Output of a DFT surrogate for known or invented materials (not simulated directly)

Compound, Theory, Remark, Result
melt-quenched amorphous As22Ge33S21Se14Si10, ML-DFT-HSE06, a learned potential made the glass, estimated Eg (without band tails) 1.85 eV
melt-quenched amorphous Si0.58Mg0.16Sc0.13Ti0.13O1.775, ML-DFT-HSE06, a learned potential made the glass, estimated bandgap with tail states 4.64 eV
melt-quenched amorphous Mg0.6Si0.28Al0.12O1.34, ML-DFT-r2SCAN, a learned potential made the glass, estimated bandgap with tail states 4.01 eV
melt-quenched amorphous Al0.51Si0.38Y0.11OxNy (N/(N+O) = 0.07), ML-DFT-HSE06, a learned potential made the glass, estimated bandgap with tail states 4.93 eV
melt-quenched amorphous Al27Ge11S39Te23, ML-r2SCAN+D3, a learned potential made the glass, estimated Eg (without band tails) 1.73 eV
melt-quenched amorphous Mg0.44Al0.33Si0.12Ti0.11O1.395, ML-DFT-HSE06, a learned potential made the glass, estimated bandgap with tail states 4.71 eV
melt-quenched amorphous La0.32Sc0.32Si0.31Ta0.05O1.705, ML-DFT-r2SCAN, a learned potential made the glass, estimated bandgap with tail states 4.31 eV
amorphous As71Mn29 oxynitride with 37% N, ML-DFT-r2SCAN, a learned potential made the glass, estimated bandgap with tail states 2.12 eV
melt-quenched amorphous Ge17Sb17Se63Si3, ML-r2SCAN+D3, a learned potential made the glass, estimated Eg (without band tails) 1.76 eV
amorphous As20Ge6Te74, ML-r2SCAN+D3, a learned potential made the glass, estimated Eg (without band tails) 0.94 eV
melt-quenched amorphous Si0.76Sr0.18La0.06OxNy (N/(N+O) = 0.35), ML-DFT-r2SCAN, a learned potential made the glass, estimated bandgap with tail states 3.37 eV
amorphous As90Sr10 oxynitride with 21% N, ML-DFT-HSE06, a learned potential made the glass, estimated bandgap with tail states 3.45 eV
melt-quenched amorphous As11Se21Te68, ML-DFT-HSE06, a learned potential made the glass, estimated Eg (without band tails) 1.28 eV
melt-quenched amorphous Ga13Ge35S30Te22, ML-DFT-HSE06, a learned potential made the glass, estimated Eg (without band tails) 1.76 eV
amorphous As94Ta6 oxynitride with 25% N, ML-DFT-HSE06, a learned potential made the glass, estimated bandgap with tail states 3.24 eV
amorphous Sb80Mg20 oxide, ML-DFT-r2SCAN, a learned potential made the glass, estimated bandgap with tail states 2.50 eV
melt-quenched amorphous As5Ga11Se84, ML-DFT-HSE06, a learned potential made the glass, estimated Eg (without band tails) 1.93 eV
melt-quenched amorphous Si0.61Ta0.28Al0.11OxNy (N/(N+O) = 0.4), ML-DFT-r2SCAN, a learned potential made the glass, estimated bandgap with tail states 2.45 eV
melt-quenched amorphous Al0.53Si0.37Y0.1O1.685, ML-DFT-HSE06, a learned potential made the glass, estimated bandgap with tail states 5.60 eV
melt-quenched amorphous Si0.38La0.36Sr0.26O1.56, ML-DFT-r2SCAN, a learned potential made the glass, estimated bandgap with tail states 4.27 eV
melt-quenched amorphous Ga25Ge23S18Se34, ML-DFT-HSE06, a learned potential made the glass, estimated Eg (without band tails) 2.23 eV
amorphous Ge29Sb13S49Se9, ML-r2SCAN+D3, a learned potential made the glass, estimated Eg (without band tails) 1.88 eV
melt-quenched amorphous Si0.79La0.21OxNy (N/(N+O) = 0.28), ML-DFT-HSE06, a learned potential made the glass, estimated bandgap with tail states 4.53 eV
melt-quenched amorphous Ge18Se13Si7Te62, ML-DFT-HSE06, a learned potential made the glass, estimated Eg (without band tails) 1.44 eV
melt-quenched amorphous Si0.42La0.34Y0.24O1.71, ML-DFT-r2SCAN, a learned potential made the glass, estimated bandgap with tail states 4.51 eV
amorphous Si49Sr28Y23 oxynitride with 35% N, ML-DFT-r2SCAN, a learned potential made the glass, estimated bandgap with tail states 3.16 eV
amorphous Ge16Si10S68Se6, ML-r2SCAN+D3, a learned potential made the glass, estimated Eg (without band tails) 2.43 eV
melt-quenched amorphous S47Se53, ML-r2SCAN+D3, a learned potential made the glass, estimated Eg (without band tails) 1.97 eV
melt-quenched amorphous Si0.54Ta0.46O2.23, ML-DFT-HSE06, a learned potential made the glass, estimated bandgap with tail states 5.12 eV
melt-quenched amorphous Al0.35La0.33Si0.32O1.66, ML-DFT-HSE06, a learned potential made the glass, estimated bandgap with tail states 5.58 eV
melt-quenched amorphous Sc0.4Si0.32Mg0.28O1.52, ML-DFT-r2SCAN, a learned potential made the glass, estimated bandgap with tail states 4.22 eV
melt-quenched amorphous As40Se48Si12, ML-r2SCAN+D3, a learned potential made the glass, estimated Eg (without band tails) 1.79 eV